# Neural-network predictions for possibly hypothetical materials (not simulated directly)

With ML-r²SCAN+rVV10 with HSE06 band edges, we obtain for a CdS(100) (F-43m)/Zn2SnO4(010) (Imma) [spinel (110)] junction, coincidence cell 2 a VBM of CdS relative to Zn2SnO4 of 0.51 eV.